Machine-learning estimates, not calculations

1. Hf(10$\bar{1}$0) (P6$_3$/mmc) with a Pd$_3$B(010) (Pnma) overlayer: estimated r2SCAN+rVV10 ideal work of separation 4.8 J m⁻²
2. Zr$_3$GeO$_8$(001) (I$\bar{4}$2m) with a Ti$_2$AlN(0001) (P6$_3$/mmc) overlayer: estimated r2SCAN+rVV10 (remark: this method failed a lab check: work of separation) ideal work of separation 4.2 J m⁻²
3. YGe(010) (Cmcm) with a Mo(111) (Im$\bar{3}$m) overlayer: estimated r2SCAN+rVV10 ideal work of separation 3.1 J m⁻²
4. BaSiF$_6$(11$\bar{2}$0) (R$\bar{3}$m) with a Tl(0001) (P6$_3$/mmc) overlayer: estimated r2SCAN+rVV10 (remark: this method failed a lab check: work of separation) ideal work of separation 0.3 J m⁻²
5. interface between CuZn(110) and NiGe(210): estimated r2SCAN+rVV10 (remark: this method has passed no lab check, and failed one on pairs that react) ideal work of separation 2.4 J m⁻²
6. GeTe(111) (Fm$\bar{3}$m) with a Ga$_2$O$_3$(100) (C2/m) overlayer: estimated r2SCAN+rVV10 ideal work of separation 0.3 J m⁻²
7. Fm-3m Ir(100) on P42/nmc ZrO2(100): estimated r2SCAN+rVV10 (remark: this method failed a lab check: work of separation) ideal work of separation 1.8 J m⁻²
8. HfGe$_2$(001) (Cmcm) with a Mo$_2$N(001) (I4$_1$/amd) overlayer: estimated r2SCAN+rVV10 ideal work of separation 2.7 J m⁻²
9. LiZnN(100) (F$\bar{4}$3m) with a Cu(100) (Fm$\bar{3}$m) overlayer: estimated r2SCAN+rVV10 (remark: this method failed a lab check: work of separation) ideal work of separation 1.8 J m⁻²
10. BaS$_3$(001) (P$\bar{4}$2$_1$m) with a Zr$_5$Te$_6$(11$\bar{2}$0) (P$\bar{3}$m1) overlayer: estimated r2SCAN+rVV10 (remark: this method failed a lab check: work of separation) ideal work of separation 2.2 J m⁻²
11. Cu(110) (Fm$\bar{3}$m) with a Pt(100) (Fm$\bar{3}$m) overlayer: estimated r2SCAN+rVV10 ideal work of separation 3.9 J m⁻²
12. BaTe(100) (Fm$\bar{3}$m) with a MgNb$_2$O$_6$(110) (Pbcn) overlayer: estimated r2SCAN+rVV10 ideal work of separation 0.8 J m⁻²
13. interface between CoAl(110) and LaAlO$_3$(10$\bar{1}$4): estimated r2SCAN+rVV10 (remark: this method failed a lab check: a work of adhesion's change between two substrates) ideal work of separation 1.4 J m⁻²
14. Na$_2$S(111) (Fm$\bar{3}$m) with a WB$_2$(0001) (P6$_3$/mmc) overlayer: estimated r2SCAN+rVV10 (remark: this method failed a lab check: work of separation) ideal work of separation 1.1 J m⁻²
15. Nb$_2$C(100) (Pnma) with an YGe$_3$(001) (Cmcm) overlayer: estimated r2SCAN+rVV10 ideal work of separation 2.9 J m⁻²
16. W(100) (Im$\bar{3}$m) with a Co$_2$FeAl(100) (Fm$\bar{3}$m) overlayer: estimated r2SCAN+rVV10 ideal work of separation 5 J m⁻²
17. RuAl(110) on VSi2(0001) (C40 structure): estimated r2SCAN+rVV10 (remark: this method has passed no lab check, and failed one on pairs that react) ideal work of separation 4.5 J m⁻²
18. I41/amd YVO4(100) on Pnma Ca2GeO4(101): estimated r2SCAN+rVV10 ideal work of separation 1.2 J m⁻²
19. YFeO$_3$(110) (Pnma) with a LaH$_2$(111) (Fm$\bar{3}$m) overlayer: estimated r2SCAN+rVV10 (remark: this method failed a lab check: work of separation) ideal work of separation 1.7 J m⁻²
20. ZnO(0001)B (P6$_3$mc) with an Ar(111) (Fm$\bar{3}$m) overlayer: estimated r2SCAN+rVV10 ideal work of separation 0.2 J m⁻²
21. P6/mmm VB2(10-11) on R-3 BiI3(01-12): estimated r2SCAN+rVV10 (remark: this method failed a lab check: work of separation) ideal work of separation 0.7 J m⁻²
22. R-3c Ni3C(11-23) on Pm-3m LaSn3(100): estimated r2SCAN+rVV10 ideal work of separation 2.7 J m⁻²
23. GaP(110) (F$\bar{4}$3m) with a NbGa$_3$(001) (I4/mmm) overlayer: estimated r2SCAN+rVV10 (remark: this method failed a lab check: work of separation) ideal work of separation 1.6 J m⁻²
24. PdP$_2$O$_6$(010) (Pmna) with a LiGa(110) (Fd$\bar{3}$m) overlayer: estimated r2SCAN+rVV10 (remark: this method failed a lab check: work of separation) ideal work of separation 1.4 J m⁻²
25. IrSi(011) (Pnma) with a TaSb$_2$(20$\bar{1}$) (C2/m) overlayer: estimated r2SCAN+rVV10 ideal work of separation 1.7 J m⁻²
26. CuAu(001) (P4/mmm) with a NbIr$_3$(111) (Pm$\bar{3}$m) overlayer: estimated r2SCAN+rVV10 ideal work of separation 4 J m⁻²
27. Ta$_5$B$_6$(010) (Cmmm) with an Ir$_2$Si(001) (Pnma) overlayer: estimated r2SCAN+rVV10 ideal work of separation 5.3 J m⁻²
28. BiCuS$_2$(001) (Pnma) with an Ir(110) (Fm$\bar{3}$m) overlayer: estimated r2SCAN+rVV10 (remark: this method failed a lab check: work of separation) ideal work of separation 2.5 J m⁻²
29. HfZrO$_4$(101) (P$\bar{1}$) [baddeleyite (-101)] with a WN(0001) (P$\bar{6}$m2) overlayer: estimated r2SCAN+rVV10 (remark: this method failed a lab check: work of separation) ideal work of separation 2.3 J m⁻²
30. TaO$_2$(100) (P4$_2$/mnm) with a Pt$_2$Si(101) (I4/mmm) overlayer: estimated r2SCAN+rVV10 ideal work of separation 1 J m⁻²
31. I41md NbAs(001) on Pnma Cr3C2(001): estimated r2SCAN+rVV10 ideal work of separation 4.5 J m⁻²
32. La$_2$O$_2$S(01$\bar{1}$1) (P$\bar{3}$m1) with a MnAl(001) (P4/mmm) overlayer: estimated r2SCAN+rVV10 (remark: this method failed a lab check: work of separation) ideal work of separation 1.2 J m⁻²